Estimates, from a fitted model

BPH9O2 exhibits an ML-estimated Debye temperature Θ_D of 350 K.